Surrogate-model predictions

ML-estimated HSE06 run on 4H-SiC, Sc substituting for Si beside La replacing a Si atom finished: pair binding energy at total charge -2 = -0.35 eV
ML-estimated r2SCAN run on polar orthorhombic HfO2, interstitial Co atoms in the -1 charge state finished: energy barrier for diffusion (excluding formation) = 1.15 eV
estimated HSE06 run on wurtzite GaN in P63mc, complex of Be occupying one Ga site and interstitial O at nearest-neighbour separation finished: binding energy (positive if they attract) (Be_Ga(0) + O_i(0) → Be_Ga–O_i(0)) = 1.43 eV
ML-HSE06 run on α-Al2O3 in R-3c, complex of an iron atom occupying an aluminum site and zirconium replacing an aluminum atom finished: binding energy when E_F lies at the conduction band's bottom = 0.63 eV